Machine-learning estimates for materials that may not exist

Ta2Cu3Te5 in bilayer form; ML-r2SCAN+rVV10 (remark: this method failed a lab check); work of separation 0.353 J/m²